Estimated by a model fitted to DFT

Crystal & Symmetry & System & Functional & Result \\
\hline
zinc blende SiGe & - & Bi incorporated on the Ge sublattice complexed with Mn incorporated on the Ge sublattice (BiGe–MnGe), alloy with ordered site occupancy & ML-predicted HSE06 & binding energy (positive if they attract) (Fermi level at mid-gap) 0.24 eV \\
theta-Al2O3 & C2/m & Hf on Al's site next to P on O's site & ML-predicted HSE06 & binding energy (positive if they attract) (Fermi level at the valence band's top) -1.57 eV \\
4H-carborundum & - & Al incorporated on the Si sublattice complexed with the N interstitial (Al_Si–N_i) & ML-HSE06 & binding energy (positive if they attract) (Al_Si(-1) + N_i(+1) → Al_Si–N_i(0)) 1.03 eV \\
HfZrO4 & Pc & Cd on Hf's site next to Y on Hf's site, an ordered alloy & ML-predicted HSE06 & binding energy (positive if they attract) (Cd_Hf(-2) + Y_Hf(-1) → Cd_Hf–Y_Hf(-3)) -0.26 eV \\
diamond cubic elemental silicon & Fd-3m & substitutional C dopant complexed with a substitutional Pd dopant (CSi–PdSi) & surrogate HSE06 & binding energy (positive if they attract) (between neutral defects) 0.62 eV \\
α-gallium mononitride & - & Mg incorporated on the Ga sublattice complexed with the Cl interstitial (Mg_Ga–Cl_i) & estimated HSE06 & binding energy (positive if they attract) (Mg_Ga(-1) + Cl_i(0) → Mg_Ga–Cl_i(-1)) 0.65 eV \\
α-quartz silicon(IV) oxide & P3_221 & Hf incorporated on the Si sublattice complexed with Re incorporated on the Si sublattice (HfSi–ReSi) & estimated HSE06 & binding energy (positive if they attract) (Hf_Si(0) + Re_Si(+3) → Hf_Si–Re_Si(+3)) 0.09 eV \\
monoclinic gallium sesquioxide & - & Ca incorporated on the Ga sublattice complexed with Sr incorporated on the Ga sublattice (CaGa–SrGa) & ML-predicted HSE06 & binding energy (positive if they attract) (Fermi level at mid-gap) -0.37 eV \\
monoclinic hafnium(IV) oxide & P2_1/c & F incorporated on the O sublattice complexed with Nb incorporated on the Hf sublattice (FO–NbHf) & ML-predicted HSE06 & binding energy (positive if they attract) (F_O(+1) + Nb_Hf(0) → F_O–Nb_Hf(+1)) 0.04 eV \\
rutile (titanium(IV) oxide) & - & Sr incorporated on the Ti sublattice complexed with the Ni interstitial (Sr_Ti–Ni_i) & estimated HSE06 & binding energy (positive if they attract) (Fermi level at the host's own trapped hole's level) 0.26 eV \\
zinc blende gallium monoarsenide & - & Al incorporated on the Ga sublattice complexed with the Li interstitial (Al_Ga–Li_i) & estimated HSE06 & binding energy (positive if they attract) (between neutral defects) -0.06 eV \\
wurtzite aluminium nitride & - & N-site vacancy complexed with the vanadium interstitial & estimated HSE06 & binding energy (positive if they attract) (v_N(0) + vanadium_i(0) → v_N–vanadium_i(0)) 2.87 eV \\
cubic diamond (carbon) & - & substitutional P dopant complexed with a substitutional Pt dopant (PC–PtC) & estimated HSE06 & binding energy (positive if they attract) (P_C(+1) + Pt_C(0) → P_C–Pt_C(+1)) -0.24 eV \\
cubic scandium sesquioxide & Ia-3 & Ta incorporated on the Sc sublattice complexed with an O-site vacancy (TaSc–VO) & ML-HSE06 & binding energy (positive if they attract) (Fermi level at mid-gap) -1.1 eV \\
α-tin(II) oxide & - & Al incorporated on the Sn sublattice complexed with the C interstitial (Al_Sn–C_i) & ML-estimated HSE06 & binding energy (positive if they attract) (between neutral defects) 1.42 eV \\
cubic boron monoarsenide & - & Be incorporated on the B sublattice complexed with F incorporated on the As sublattice (BeB–FAs) & ML-predicted HSE06 & binding energy (positive if they attract) (between neutral defects) 2.65 eV \\
wurtzite zinc monoxide & - & Ga incorporated on the Zn sublattice complexed with Ge incorporated on the Zn sublattice (GaZn–GeZn) & surrogate HSE06 & binding energy (positive if they attract) (Ga_Zn(+1) + Ge_Zn(0) → Ga_Zn–Ge_Zn(+1)) -0.02 eV \\
beta-trisilicon tetranitride & - & Na incorporated on the Si sublattice complexed with a Si-site vacancy (NaSi–VSi) & ML-HSE06 & binding energy (positive if they attract) (between neutral defects) 3.13 eV \\
hexagonal La2O3 & P-3m1 & Sc on La's site next to W on La's site & estimated HSE06 & binding energy (positive if they attract) (Sc_La(0) + W_La(-1) → Sc_La–W_La(-1)) 0.26 eV \\
hafnium(IV) silicate (HfSiO4) & I4_1/amd & F incorporated on the O sublattice complexed with the vanadium interstitial & ML-predicted HSE06 & binding energy (positive if they attract) (F_O(+1) + vanadium_i(0) → F_O–vanadium_i(+1)) 0.49 eV \\
monoclinic zirconium(IV) oxide & P2_1/c & Li incorporated on the Zr sublattice complexed with Sr incorporated on the Zr sublattice (LiZr–SrZr) & ML-HSE06 & binding energy (positive if they attract) (Li_Zr(0) + Sr_Zr(0) → Li_Zr–Sr_Zr(0)) 1.6 eV \\